ML estimates

Si₀.₇₃Al₀.₂₇OxNy glass (N/(N+O) = 0.22); ML-r²SCAN+rVV10 (remark: a learned potential made the glass); density: 2.62 g/cm³
ordered Mg₀.₂₅Zn₀.₇₅Se₀.₁₂₅S₀.₈₇₅ (space group Pmn2₁); ML-r²SCAN+rVV10; formation energy: -1.12 eV/atom
Ba4Na3MgCdP5 (space group P-1); ML-r2SCAN meta-GGA; formation energy: -0.96 eV/atom
BaSb₂S₄ (space group R-3m), neutral S vacancy, S-rich chemical potentials; ML-r²SCAN+rVV10; formation energy: 1.54 eV
Cs₄Al₃BiTe₈ (space group P6₃/mmc); ML-G0W0 with spin-orbit coupling; predicted band gap: 2.55 eV
Rh₂PdAu (space group I4/mmm); ML-r2SCAN meta-GGA; predicted band gap: 0.00 eV
Ir(111)/1L MoSe₂ junction; ML-r²SCAN+rVV10 with HSE06 band edges (remark: this method failed a lab check); electron barrier: 0.90 eV
Y₃Pd₅Al₆ (space group Pmmn); ML-r2SCAN meta-GGA; plasma frequency: 3.45 eV
ZrRuSi on AlGaSb2(110); ML-r²SCAN with HSE06 band edges (remark: this method failed a lab check); electron barrier: 0.40 eV
FePt(100) [P4/mmm]/LaAlO₃(10-14) [R-3c] stack; ML-r²SCAN+rVV10 (remark: this method failed a lab check); work of separation: 1.79 J/m²
RbBa₈Ge₈P₈ (space group P-3m1); ML-r²SCAN+rVV10; predicted band gap: 0.00 eV
NpPuB4 (space group P6/mmm); ML-r2SCAN meta-GGA; mean linear thermal expansion at 300 K: 7.2 ppm/K